Output of a DFT surrogate for real and hypothetical materials (not first-principles results):

When Sc₃Ge₆SbTe₁₂ (space group P-1) is calculated with ML-hybrid DFT (HSE06), the estimated band gap is 1.1 eV.
We ran ML-hybrid DFT (HSE06) on Zn₆ZrS₈ (space group Cmmm) and found that its estimated band gap is 1.4 eV.
We ran ML-hybrid DFT (HSE06) on Cu₅Al₂₅SeO₃₉ (space group P1) and found that its estimated band gap is 3.1 eV.
When Si24H32N2RuO10 (space group P-1) is calculated with ML-hybrid DFT (HSE06), the estimated band gap is 3.2 eV.
We ran ML-hybrid DFT (HSE06) on LiBeP3O9 (space group P212121) and found that its estimated band gap is 8.1 eV.
When Mg3Al2O6 (space group R3) is calculated with ML-hybrid DFT (HSE06), the estimated band gap is 5.4 eV.
When Ca₃SnHg₂GeAs₁₀ (space group Pm) is calculated with ML-HSE06 with spin-orbit coupling, the estimated band gap is 0.5 eV.
When C15H13BrN2 (space group Aea2) is calculated with ML-hybrid DFT (HSE06), the estimated band gap is 3.7 eV.
We ran ML-hybrid DFT (HSE06) on CeZr3C2N2 (space group P21/m) and found that its estimated band gap is 0.0 eV.
We ran ML-hybrid DFT (HSE06) on Cs₃KGe₄ (space group Pnma) and found that its estimated band gap is 1.7 eV.
When Ac₂NiOsO₈ (space group P-1) is calculated with ML-hybrid DFT (HSE06), the estimated band gap is 1.0 eV.
We ran ML-hybrid DFT (HSE06) on ZnGe(TaO₄)₂ (space group P3₂21) and found that its estimated band gap is 5.2 eV.
When MnFe₄Te₄ (space group C2) is calculated with ML-hybrid DFT (HSE06), the estimated band gap is 0.8 eV.
We ran ML-hybrid DFT (HSE06) on LiSrBS₃ (space group Pnma) and found that its estimated band gap is 3.4 eV.
We ran ML-hybrid DFT (HSE06) on Cs6CdBr6Cl2 (space group Fm-3m) and found that its estimated band gap is 4.7 eV.
When Zn₄TeSe₃ (space group P-43m) is calculated with ML-GW (G0W0 from r2SCAN), the estimated band gap is 2.4 eV.
When C₆H₃₄B₂₀N₂O₂ (space group P-1) is calculated with ML-hybrid DFT (HSE06), the estimated band gap is 5.6 eV.
When NaLiUBr₆ (space group P1) is calculated with ML-hybrid DFT (HSE06), the estimated band gap is 3.1 eV.
We ran ML-hybrid DFT (HSE06) on RbSnSb (space group P6₃mc) and found that its estimated band gap is 0.7 eV.
When V₁₆Se₁₅Ge (space group Fmm2) is calculated with ML-hybrid DFT (HSE06), the estimated band gap is 1.4 eV.
We ran ML-hybrid DFT (HSE06) on Li₆TaSb₁₇O₄₈ (space group P1) and found that its estimated band gap is 3.0 eV.
When MgV₂Se₄ (space group C2/m) is calculated with an ML model of an optimally tuned hybrid with spin-orbit coupling, the estimated band gap is 1.1 eV.
When CaCoH₅ (space group Pnma) is calculated with ML-hybrid DFT (HSE06), the estimated band gap is 3.0 eV.
We ran ML-hybrid DFT (HSE06) on ScV2O6 (space group Cm) and found that its estimated band gap is 2.2 eV.